Surrogate-model predictions

According to ML-hybrid DFT (HSE06), substitutional Ti on the Hf site next to an interstitial Be atom in monoclinic HfO₂ (P2₁/c, No. 14) (remark: shallow levels aren't counted) has a transition level above valence band (-1/-2) of 5.35 eV. At the ML-estimated hybrid DFT (HSE06) level, substitutional P on the O site next to substitutional Te on the O site in beta-Ga₂O₃ (remark: shallow levels aren't counted) shows a transition level above valence band (+3/+1) of 1.8 eV.